According to ML-r2SCAN+U, Rb2Fe2O(NbO4)2 (P-1) has a conduction-band effective mass of 25 m₀.
At the ML-r2SCAN+rVV10 level, monoclinic O7H16B9N (Cc) shows a conduction-band effective mass of 4 m₀.
According to ML-HSE06 with spin-orbit coupling where it matters, over all directions, monoclinic Mg4Te3O (C2/c) has a conduction-band effective mass of 0.27 m₀.
According to ML-r2SCAN meta-GGA, monoclinic Ba3IrO5 (C2/c) has a conduction-band effective mass of 8 m₀.
At the ML-r2SCAN meta-GGA level, CsMnIrH6 (P312) shows a conduction-band effective mass of 1.1 m₀.
According to ML-r2SCAN+rVV10, triclinic C10H8ClCuN2S (P-1) has a conduction-band effective mass of 6 m₀.
According to ML-r2SCAN+rVV10, PaSBr3 (C2/m) has a conduction-band effective mass of 25 m₀.
According to ML-r2SCAN+rVV10, monoclinic Be8BPO6N4 (P21) has a conduction-band effective mass of 0.6 m₀.
According to ML-r2SCAN meta-GGA, Cs2ZrGe2Te7 (C2/c) has a conduction-band effective mass of 0.7 m₀.
At the ML-r2SCAN meta-GGA level, monoclinic Ba4ThPd3O12 (C2/m) shows a conduction-band effective mass of 5 m₀.
At the ML-r2SCAN meta-GGA level, monoclinic Na2PuO3 (C2/m) shows a conduction-band effective mass of 14 m₀.
According to ML-r2SCAN+rVV10, tetragonal Ba5PtSe4 (I4/mmm) has a conduction-band effective mass of 0.4 m₀.
At the ML-r2SCAN+rVV10 level, monoclinic Er2Tl2CdBiP3Se9 (Cc) shows a conduction-band effective mass of 0.6 m₀.
At the ML-r2SCAN+rVV10 level, laffittite (AgHgAsS3) shows a conduction-band effective mass of 0.4 m₀.
According to ML-r2SCAN+rVV10, triclinic Cs4Nb3VSe4S8 (P-1) has a conduction-band effective mass of 7 m₀.
At the ML-r2SCAN+rVV10 level, triclinic C12H14O16Ca3 (P-1) shows a conduction-band effective mass of 8 m₀.
According to ML-r2SCAN meta-GGA, Ba6Ho2Al6Te15S3 (Pbca) has a conduction-band effective mass of 1.0 m₀.
According to ML-r2SCAN+rVV10, monoclinic Cs3Rb8Te4AsP2 (P21/m) has a conduction-band effective mass of 1.2 m₀.
According to ML-r2SCAN meta-GGA, orthorhombic SrTaO2N (Pmc21) has a conduction-band effective mass of 0.6 m₀.
According to ML-HSE06 with spin-orbit coupling where it matters, over all directions, monoclinic NaSr4VNi2O10 (P2/m) has a conduction-band effective mass of 1.2 m₀.
According to ML-r2SCAN+rVV10, monoclinic Ca3Cr2Te4P2S6 (C2/c) has a conduction-band effective mass of 1.6 m₀.
At the ML-r2SCAN+rVV10, without spin-orbit coupling, over all directions level, Ba3AuO4 (Cmmm) shows a conduction-band effective mass of 2.2 m₀.
At the ML-r2SCAN+rVV10 level, Gd2I3 (C2/m) shows a conduction-band effective mass of 2.3 m₀.
At the ML-r2SCAN+U level, orthorhombic TiMnOF4 (Imma) shows a conduction-band effective mass of 5 m₀.